Estimated by a model fitted to DFT

diamond cubic Si (Fd-3m), Zn on Si's site next to interstitial Na by ML-estimated HSE06 -> binding energy (positive if they attract) (Zn_Si(-2) + Na_i(+1) → Zn_Si–Na_i(-1)) 1.12 eV
monoclinic HfO2 (P21/c), N–Be complex (N(O)–Be(i)) by ML-estimated HSE06 -> binding energy (positive if they attract) (N_O(+2) + Be_i(+2) → N_O–Be_i(+4)) -0.81 eV
β-Ga2O3 (C2/m), Ge–La complex (Ge(Ga)–La(Ga)) by ML-estimated HSE06 -> binding energy (positive if they attract) (Fermi level at the conduction band's bottom) 0.09 eV
zinc-blende GaAs (F-43m), Cd on Ga's site next to interstitial Cr by surrogate HSE06 -> binding energy (positive if they attract) (between neutral defects) 1.51 eV